ML-r²SCAN predicts that Li3VO4 (space group C2/c) has a r2SCAN electronic dielectric constant of 3.4.
ML-r²SCAN gives the (0001) face of hexagonal TiPtRh (space group No. 194) a workfunction of 4.4 eV.
ML-r²SCAN predicts that the (1 0 0) face of orthorhombic PdVMo (space group No. 74) has a surface energy γ of 2.5 J m-2.
ML-r²SCAN+rVV10 gives tetragonal Cs4Ca3Br10 (space group No. 139) an electron effective mass m* of 0.4 mₑ.